# Approximate values from a learned model for possibly hypothetical materials (not first-principles results)

According to ML-r²SCAN, the interchange of one Pd atom and one Au atom in PdAuPb4 (space group P4/nbm, no. 125) (charge: 0) has a formation energy of a close antisite pair of 0.27 eV. At the ML-r2SCAN+U level, Tl2MoBr2F4 (space group C2/m, no. 12) shows a predicted band gap E_g of 1.74 eV. At the ML-r²SCAN level, the Cu3Co/a-HfO2 interface, with 7 interfacial O atoms per nm² (remark: a learned potential made the glass) shows a work of separation with slabs frozen at the interface geometry of 2.86 J/m². At the ML-r2SCAN+rVV10 level, Ba2Sb3(112) (space group P2_1/c, no. 14) (from the bulk band edges) shows an ionization potential of 3.65 eV. According to ML-HSE, Zn on Mn's site in CaMn2Bi2 (space group P21/m) (remark: further charges may be stable) has a transition level ε(0/−) measured from the VBM of 0.15 eV. According to ML-r2SCAN+rVV10 with HSE06 band edges, a CaF2(111) [Fm-3m]/Cs2O(0001) [R-3m] junction has a VBO (CaF2 relative to Cs2O) of -7.13 eV. According to ML-HSE06 + spin-orbit coupling, Al0.6875Ga0.3125P/AlP on In0.625Al0.375As(001) (remark: this method failed a lab check) has a CBO (AlP relative to Al0.6875Ga0.3125P) of -0.06 eV. At the ML-r2SCAN with HSE06's shift level, amorphous 38.9Sc2O3·41.7ZrO2·19.4SiO2 (remark: a learned potential made the glass; this method failed a lab check) shows a predicted Tauc gap energy E_T of 5.40 eV.